Estimates, from a fitted model

# ML-estimated Debye temperature [kelvin]; ML-estimated melting point T_m [K]; ML-estimated enthalpy of formation [eV/atom]; ML-estimated atomic volume [Å³ per atom]
GdYSeSO = 280 1916 -3.0 20.9
La0.0728Ir0.8372Se2 = 260 1577 -0.51 19.55
Mn2CeBi2 = 180 1320 -0.43 26.9
PrZnPt = 200 1475 -0.9 20.8
Pt3Se2 = 230 1352 -0.25 18.16
Zr3AlO = 370 2101 -1.4 17.17
MgPt2Sn = 230 1699 -0.71 16.48
ErSi2 = 330 1668 -0.56 17.62
In(GaCa)2 = 280 1080 -0.51 24.6
Pd4O3 = 290 1369 -0.51 12.51
Ba2YCu2.96Cd0.04O6.85 = 400 1631 -2.1 13.40
SiPt3N = 240 1335 -0.38 13.81
Ce0.94La0.06O1.885 = 450 2738 -3.8 13.57
HoTaLa = 170 1549 0.04 27.9
Ta1.75C0.25Pt (space group P42/mnm) = 280 2359 -0.53 15.74
PtPb2 = 150 908 -0.24 23.8